Machine-learning estimates, not calculations

formula  symmetry  case  theory  remark  result
theta-alumina  -  Be–Co defect pair (Be(i)–Co(i))  ML-estimated HSE06  shallow levels aren't counted  (-/0) charge transition level above the VBM 6.16 eV
c-indium oxide  -  Be–Li defect pair (Be(In)–Li(i))  ML-HSE06  -  E_bind (positive means attraction) for Fermi level in the middle of the gap 0.98 eV
3C-SiC  F-43m  Lu on C's site next to Zr on Si's site  surrogate HSE06  -  E_bind (positive means attraction) for (Lu(C)–Zr(Si))^2+ formed from Lu(C)^2+ + Zr(Si)^0 0.85 eV
hexagonal lanthanum oxide  No. 164  C–Li defect pair (CO–LiLa)  estimated HSE06  -  E_bind (positive means attraction) for (C(O)–Li(La))^2- formed from C(O)^0 + Li(La)^2- 0.66 eV
CaF2  Fm-3m  Ga migration by the interstitial mechanism, fluorite-type, charge +3  surrogate HSE06  -  migration barrier 2.04 eV
germanium  -  B–Zn defect pair (BGe–ZnGe)  estimated HSE06  -  E_bind (positive means attraction) for neutral pair from neutral constituents -0.6 eV
monoclinic ZrO2  P21/c  S on O's site next to Sc on Zr's site  estimated HSE06  -  E_bind (positive means attraction) for (S(O)–Sc(Zr))^+ formed from S(O)^2+ + Sc(Zr)^- 0.87 eV
Si  Fd-3m  Br migration by the vacancy mechanism, diamond-cubic, on Si's site, paired with a vacancy of Si, charge -1  ML-predicted r2SCAN  -  migration barrier 1.66 eV
2H-MoS2  P63/mmc  Li on Mo's site next to Se on S's site  estimated HSE06  -  E_bind (positive means attraction) for (Li(Mo)–Se(S))^- formed from Li(Mo)^- + Se(S)^0 0.31 eV
ZnSe  F-43m  Pd migration by the interstitial mechanism, zinc-blende, charge +1  surrogate r2SCAN  -  migration barrier 0.24 eV
zinc oxide  -  diffusion of Zn-site Fe via Zn vacancies, q = -1  ML-estimated HSE06  -  migration barrier 1.15 eV
zircon-type hafnium silicate  -  Fe–Sb defect pair (FeHf–SbHf)  ML-predicted HSE06  -  E_bind (positive means attraction) for (Fe(Hf)–Sb(Hf))^+ formed from Fe(Hf)^0 + Sb(Hf)^+ -0.05 eV
baddeleyite-type hafnium oxide  -  N–N defect pair (N(O)–N(i))  ML-estimated HSE06  -  E_bind (positive means attraction) for (N(O)–N(i))^4+ formed from N(O)^2+ + N(i)^2+ 0.96 eV
monoclinic IGZO  No. 10  Li–Ta defect pair (LiGa–TaGa), chemically ordered alloy  ML-predicted HSE06  -  E_bind (positive means attraction) for (Li(Ga)–Ta(Ga))^2+ formed from Li(Ga)^0 + Ta(Ga)^2+ 0.43 eV
W  Im-3m  Sc migration by the vacancy mechanism, bcc, on W's site, paired with a vacancy of W  ML-predicted r2SCAN  -  migration barrier 1.97 eV
α-quartz germanium dioxide  -  As–Cu defect pair (AsGe–CuGe)  ML-HSE06  shallow levels aren't counted  (0/+) charge transition level above the VBM 0.83 eV